compound; symmetry; theory; result
AgGaSe2; C2/m; ML-DFT-HSE06; estimated band gap 1.0 eV
FrK₄Cl₅; Immm, orthorhombic; ML-r2SCAN+rVV10; electron effective mass 0.4 m_e